Machine-learning estimates, not calculations

{"compound": "Mg(10-11) (P63/mmc) deposited on Ba3SiO5(112) (I4/mcm)", "method": "ML-predicted r2SCAN+rVV10", "remark": "this method failed a lab check: work of separation", "work of separation per unit area [J/m²]": 0.45}
{"compound": "LaGaO3(001) (Pnma) deposited on LaRhO3(001) (Pnma)", "method": "ML-predicted r2SCAN+rVV10", "work of separation per unit area [J/m²]": 3.27}
{"compound": "Fe(110) (Im-3m) deposited on ZrMo2O8(20-1) (C2/c)", "method": "ML-predicted r2SCAN+rVV10", "remark": "this method failed a lab check: work of separation", "work of separation per unit area [J/m²]": 2}
{"compound": "P63/mmc Nb4AlC3(0001) on Fm-3m HfB12(100)", "method": "ML-predicted r2SCAN+rVV10", "work of separation per unit area [J/m²]": 4.84}
{"compound": "I41/amd ScPO4(100) on P42/mnm GeO2(100)", "method": "ML-predicted r2SCAN+rVV10", "work of separation per unit area [J/m²]": 0.29}
{"compound": "Ta(110) (Im-3m) deposited on Sr2ZnN2(001) (I4/mmm)", "method": "ML-predicted r2SCAN+rVV10", "remark": "this method failed a lab check: work of separation", "work of separation per unit area [J/m²]": 1.99}
{"compound": "ZrC(100) (Fm-3m) deposited on Mo3Te4(10-11) (R-3)", "method": "ML-predicted r2SCAN+rVV10", "work of separation per unit area [J/m²]": 0.83}
{"compound": "P21/m ZrTe3(001) on Imma NiFe2O4(100) [spinel (110)]", "method": "ML-predicted r2SCAN+rVV10", "remark": "this method failed a lab check: work of separation", "work of separation per unit area [J/m²]": 0.53}
{"compound": "K(110) on TaSi2(0001) (C40 structure)", "method": "ML-predicted r2SCAN+rVV10", "remark": "this method has passed no lab check, and failed one on pairs that react", "interface separation energy [J/m²]": 0.97}
{"compound": "V3S(110) (I-42m) deposited on MnF2(110) (P42/mnm)", "method": "ML-predicted r2SCAN+rVV10", "remark": "this method failed a lab check: work of separation", "work of separation per unit area [J/m²]": 1.47}
{"compound": "Ti2N(210) (P42/mnm) deposited on CoSn2(100) (I4/mcm)", "method": "ML-predicted r2SCAN+rVV10", "work of separation per unit area [J/m²]": 2.43}
{"compound": "Pb(111) coating on Mo-terminated CuAl2-type Mo2B(001)", "method": "ML-predicted r2SCAN+rVV10", "remark": "this method has passed no lab check, and failed one on pairs that react", "interface separation energy [J/m²]": 2.53}
{"compound": "P63/mmc LiNbO2(0001) on R-3m Ba3Nb2O8(0001)", "method": "ML-predicted r2SCAN+rVV10", "work of separation per unit area [J/m²]": 1.49}
{"compound": "PbF2(111) (Fm-3m) deposited on HfO2(100) (P42/nmc)", "method": "ML-predicted r2SCAN+rVV10", "work of separation per unit area [J/m²]": 1.44}
{"compound": "HoRh(111) (Pm-3m) deposited on SiO2(01-11) (P3221)", "method": "ML-predicted r2SCAN+rVV10", "remark": "this method failed a lab check: work of separation", "work of separation per unit area [J/m²]": 2.55}
{"compound": "P4/mbm Ta3B2(100) on I4/m Zr5Te4(110)", "method": "ML-predicted r2SCAN+rVV10", "work of separation per unit area [J/m²]": 2.05}
{"compound": "Mo2GaC(0001) (P63/mmc) deposited on BaNiO3(10-10) (P63/mmc)", "method": "ML-predicted r2SCAN+rVV10", "remark": "this method failed a lab check: work of separation", "work of separation per unit area [J/m²]": 2.5}
{"compound": "ZrIr3(100) (Pm-3m) deposited on NbN(10-11) (P-6m2)", "method": "ML-predicted r2SCAN+rVV10", "work of separation per unit area [J/m²]": 4.81}
{"compound": "BaAg5(11-21) (P6/mmm) deposited on Zr(0001) (P63/mmc)", "method": "ML-predicted r2SCAN+rVV10", "work of separation per unit area [J/m²]": 2.38}
{"compound": "R-3m RbSmS2(10-14) on Fm-3m SrF2(110)", "method": "ML-predicted r2SCAN+rVV10", "work of separation per unit area [J/m²]": 0.73}
{"compound": "Cmcm TaB(010) on P63/mmc Hf2S(10-12)", "method": "ML-predicted r2SCAN+rVV10", "work of separation per unit area [J/m²]": 4.91}
{"compound": "Pb(111) coating on rutile-type OsO2(101)", "method": "ML-predicted r2SCAN+rVV10", "remark": "this method has passed no lab check, and failed one on pairs that react", "interface separation energy [J/m²]": 1.11}
{"compound": "MgCu2(110) (Fd-3m) deposited on Ti(0001) (P63/mmc)", "method": "ML-predicted r2SCAN+rVV10", "work of separation per unit area [J/m²]": 3.66}
{"compound": "TmMg(110) (Pm-3m) deposited on Pt3Ge(211) (I4/mcm)", "method": "ML-predicted r2SCAN+rVV10", "work of separation per unit area [J/m²]": 4.17}
{"compound": "Y2BiO2(001) (I4/mmm) deposited on ZnAs(010) (Pbca)", "method": "ML-predicted r2SCAN+rVV10", "remark": "this method failed a lab check: work of separation", "work of separation per unit area [J/m²]": 2.06}
{"compound": "Im-3m Mo(110) on R-3m RbNdSe2(10-11)", "method": "ML-predicted r2SCAN+rVV10", "remark": "this method failed a lab check: work of separation", "work of separation per unit area [J/m²]": 1.3}
{"compound": "TiSi2(001) (Fddd) deposited on CaBr2(110) (Pnnm)", "method": "ML-predicted r2SCAN+rVV10", "remark": "this method failed a lab check: work of separation", "work of separation per unit area [J/m²]": 0.43}
{"compound": "ZrSi2(010) (Cmcm) deposited on Ba2NF(10-14) (R-3m)", "method": "ML-predicted r2SCAN+rVV10", "remark": "this method failed a lab check: work of separation", "work of separation per unit area [J/m²]": 1.9}
{"compound": "ScB2(0001) (P6/mmm) deposited on ScB12(111) (Fm-3m)", "method": "ML-predicted r2SCAN+rVV10", "work of separation per unit area [J/m²]": 7.53}
{"compound": "Cu(001) coating on Y-terminated aluminium diboride-type YB2(0001)", "method": "ML-predicted r2SCAN+rVV10", "remark": "this method has passed no lab check, and failed one on pairs that react", "interface separation energy [J/m²]": 2.81}
{"compound": "RhTe(10-11) (P63/mmc) deposited on MoP2(111) (Cmc21)", "method": "ML-predicted r2SCAN+rVV10", "work of separation per unit area [J/m²]": 2.18}
{"compound": "Ta(110) coating on ZrO2(111) (baddeleyite type)", "method": "ML-predicted r2SCAN+rVV10", "remark": "this method failed a lab check: a work of adhesion's change between two substrates", "interface separation energy [J/m²]": 2.31}